## InGaP2(001) with a Ni2In3 overlayer
ML-r²SCAN results
interface energy: 0.79 J/m²